Estimated by a model fitted to DFT

Crystal; Functional; Remark; Separation work [J m-2]
tetragonal pentamolybdenum trisilicide (110) on hexagonal zinc (0001); surrogate r²SCAN+rVV10; -; 2.78
P4/mmm PdHg(101) on Fm-3m Li3Sb(100); surrogate r²SCAN+rVV10; this method failed a lab check: work of separation; 1.1